Estimates, from a fitted model

Properties of Sr5Ti7GeO17
ML-estimated forbidden gap: 1.26 electron-volts

Sr0.04Ca0.96Co1.86As2, ML-estimated longitudinal sound velocity: 4.4 km·s⁻¹ (RT)

Summary
Sr0.8Ca0.2Fe2O4
ML-estimated band gap energy: 2.09 electron volts

In addition, the ML-estimated bandgap of Tl2PbBr4 is 2.8 eV.